Machine-learning estimates (not first-principles results)

With ML-r2SCAN meta-GGA, we obtain for Zr6Te3Se6S2O (R-3m) a formation energy of -1.61 eV per atom.
Calculations on Lu2NbSn2PO11 (P1) with ML-r2SCAN+rVV10 yield a formation energy of -2.77 eV per atom.
With ML-r2SCAN+U, we obtain for Ra3Mg2Mn2NiO11 (I4122) a formation energy of -2.35 eV per atom.
Calculations on SSc2Te2 (R-3m) with ML-r2SCAN meta-GGA yield a formation energy of -1.64 eV per atom.
With ML-r2SCAN meta-GGA, we obtain for Cd(BH4)2 (P-1) a formation energy of -0.06 eV per atom.
Calculations on Nb3Rh2Pd (P4/mmm) with ML-r2SCAN meta-GGA yield a formation energy of -0.39 eV per atom.
With ML-r2SCAN meta-GGA, we obtain for RuCu2Ge2 (I4/mmm) a formation energy of -0.01 eV per atom.
Calculations on BaMg2Sn2O7 (I4/mmm) with ML-r2SCAN meta-GGA yield a formation energy of -2.43 eV per atom.